Surrogate-model predictions

estimated r2SCAN+rVV10 predicts that Sr$_{2}$Sn(001) covered by ErAs(100) (remark: this method failed a lab check: work of separation) has an ideal work of separation of 0.85 J m⁻².
estimated r2SCAN+rVV10 gives NbFeSb(110) covered by Nb$_{3}$Te$_{4}$(10-10) (remark: this method failed a lab check: work of separation) an ideal work of separation of 1.63 J m⁻².
estimated r2SCAN+rVV10 predicts that Ti$_{2}$N(101) with a CuPd(110) overlayer (remark: this method has passed no lab check, and failed one on pairs that react) has an ideal work of separation of 3.47 J m⁻².
estimated r2SCAN+rVV10 predicts that SrBi$_{2}$Ta$_{2}$O$_{9}$(100) covered by Pt$_{2}$Si$_{3}$(10-10) (remark: this method failed a lab check: work of separation) has an ideal work of separation of 1.59 J m⁻².
estimated r2SCAN+rVV10 gives Mo$_{2}$N(001) covered by PdGe(101) an ideal work of separation of 2.77 J m⁻².
estimated r2SCAN+rVV10 predicts that MgTe(11-20) covered by SrN$_{2}$O$_{6}$(100) has an ideal work of separation of 0.73 J m⁻².
estimated r2SCAN+rVV10 predicts that PrN(100) covered by TiC(100) (remark: this method failed a lab check: work of separation) has an ideal work of separation of 1.18 J m⁻².
estimated r2SCAN+rVV10 gives Er(10-10) covered by ZrGe$_{2}$(001) an ideal work of separation of 2.75 J m⁻².
estimated r2SCAN+rVV10 predicts that KErS$_{2}$(10-11) covered by AgGaS$_{2}$(110) has an ideal work of separation of 0.5 J m⁻².
estimated r2SCAN+rVV10 predicts that Fm-3m Pb(111) on 6H SiC(0001)B (remark: this method failed a lab check: work of separation) has an ideal work of separation of 2 J m⁻².
estimated r2SCAN+rVV10 gives LiC(101) covered by Re(0001) (remark: this method failed a lab check: work of separation) an ideal work of separation of 2.21 J m⁻².
estimated r2SCAN+rVV10 predicts that Cmcm ScSi(010) on P63/mmc YSF(0001) (remark: this method failed a lab check: work of separation) has an ideal work of separation of 1.28 J m⁻².
estimated r2SCAN+rVV10 gives Fm-3m NbN(100) on Fm-3m GdSb(100) an ideal work of separation of 1.78 J m⁻².
estimated r2SCAN+rVV10 gives ThS$_{2}$(100) covered by Nb(110) (remark: this method failed a lab check: work of separation) an ideal work of separation of 2.27 J m⁻².
estimated r2SCAN+rVV10 predicts that Fdd2 Y3Ge5(001) on P42/mnm V8N(100) has an ideal work of separation of 3.65 J m⁻².
estimated r2SCAN+rVV10 gives Al-ended LiAlO$_{2}$(101) with a Sr(001) overlayer (remark: this method failed a lab check: a work of adhesion's change between two substrates) an ideal work of separation of 1.63 J m⁻².